## TlRu(SO4)2 (space group R-3)
ML-HSE results
estimated bandgap: 2.43 eV

## a-La0.9B0.1O1.5 in contact with Si
ML-r2SCAN with hybrid band edges results
remark: a learned potential made the glass; this method failed a lab check
conduction-edge offset (La0.9B0.1O1.5 minus Si): 1.95 eV

## Sc30RuSi9 (space group C2/m), (10-1) surface
ML-r²SCAN results
energy of hydrogen adsorption with the regularized-restored SCAN (r²SCAN) functional: -1.27 eV

## Hf12CSeN10 (space group C2/m)
ML-r²SCAN results
ΔEf: -1.73 eV/atom